Estimated by a model fitted to DFT

{"compound": "θ-Al2O3", "system": "carbon interstitial beside magnesium in place of one aluminum atom", "method": "ML-estimated HSE06", "binding energy (positive if they attract) (Mg_Al(-1) + C_i(-2) → Mg_Al–C_i(-3)) [eV]": -0.73}
{"compound": "SiC", "space_group": "F-43m", "system": "0 state of vacancy-assisted O on C sites (with V_C), 3C", "method": "ML-estimated r2SCAN", "migration enthalpy [eV]": 4.02}
{"compound": "crystalline InGaZnO4, with Ga and Zn ordered in rows", "system": "As_In-Ga_Zn pair", "method": "ML-HSE06", "remark": "shallow levels aren't counted", "position of the +3/+1 level above the VBM [eV]": 2.17}
{"compound": "diamond (C)", "system": "Ga_C-Mg_C pair", "method": "ML-estimated HSE06", "reaction energy gain for Ga_C(+1) + Mg_C(+1) → Ga_C–Mg_C(+2) [eV]": 4.7}